Surrogate-model predictions for known or invented materials.

[ML-r²SCAN] AuTi4PN2 (P-6m2, No. 187): orientation-averaged linear expansion coefficient α(300 K) = 9 ppm/K